Approximate values from a learned model for known or invented materials (not first-principles results).

- Al$_{2}$GaTe$_{3}$F$_{3}$ (space group P3m1, No. 156), (0001) slab: ML-r2SCAN+D4 E$_{surf}$ 0.10 J/m^2
- intermetallic MnCuZn$_{2}$ (space group Fm-3m, No. 225), (100) slab: ML-DFT-r2SCAN E$_{surf}$ 1.58 J/m^2
- silver magnesium sulfide (AgMgS$_{3}$) (space group Cm, No. 8), (11-4) slab: ML-r2SCAN+rVV10 E$_{surf}$ 0.51 J/m^2
- TaOI$_{3}$ (space group Pnma, No. 62), (110) slab: ML-r2SCAN+rVV10 E$_{surf}$ 0.14 J/m^2